formula	symmetry	functional	remark	result
Ag1 Cu4 F7 Se2	#14	ML-optB86b-vdW	-	formation energy -1.2 eV per atom
Au(001) on NiSi2(110) (fluorite structure)	-	ML-r2SCAN+rVV10	this method failed a lab check	work of separation 2.5 J/m²
K2Mn2(SO4)3	P213	ML-r2SCAN+U	-	hole mass 32 m_e
Ca1 Nb1 Ni1 O6 Y1	#7	ML-r2SCAN meta-GGA	-	static dielectric constant 22